According to ML-r2SCAN+rVV10 with HSE06 band edges, the La2O2S(01-11)/GaSb(110) interface has a valence-band offset (La2O2S minus GaSb) of -2.36 eV.
At the ML-DFT-r2SCAN level, the (010) surface of MgAl2Si2O8 in Cmce shows an ionization potential of 7.62 eV.